- Sc2Fe2CGe2 (space group C2/m): ML-r2SCAN resistivity times mean free path along best axis 23.7 ×10⁻¹⁶ Ω m²
- Y6Rh2Pd (space group Imm2): ML-r2SCAN resistivity times mean free path along best axis 27.7 ×10⁻¹⁶ Ω m²
- Bi2AmS4Br (space group P4/mmm): ML-r2SCAN resistivity times mean free path along best axis 183 ×10⁻¹⁶ Ω m²
- MgTiNi2 (space group P4/mmm): ML-r2SCAN resistivity times mean free path along best axis 8.5 ×10⁻¹⁶ Ω m²
- Sr2Rh3Ag (space group R-3m): ML-r2SCAN resistivity times mean free path along best axis 15.0 ×10⁻¹⁶ Ω m²
- Y2Ru2Ge (space group C2/c): ML-r2SCAN resistivity times mean free path along best axis 36.6 ×10⁻¹⁶ Ω m²
- DyAl3SiAg5Pd4 (space group I4/mmm): ML-r2SCAN resistivity times mean free path along best axis 12.9 ×10⁻¹⁶ Ω m²
- Ni8Rh2Sn (space group C2/m): ML-r2SCAN resistivity times mean free path along best axis 9.6 ×10⁻¹⁶ Ω m²